Q: What does ML-DFT (r2SCAN) give for Ca3Pd4Pt2 (space group P6/mmm)?
A: The interband imaginary permittivity ε″ at 1.25 eV is 26.4.